# Surrogate-model predictions for materials that may not exist (not first-principles results)

When lithium substituting for magnesium in Mg4 N4 Zr1 [P-1] is calculated with ML-r2SCAN with HSE06 band edges (remark: further charges may be stable), the charge-state transition level (-/0) referenced to the VBM is 0.76 eV.
We ran ML-HSE06 on Sb on O's site in CuInW2O8 [C2/c] (remark: further charges may be stable) and found that its charge-state transition level (-/0) referenced to the VBM is 0.70 eV.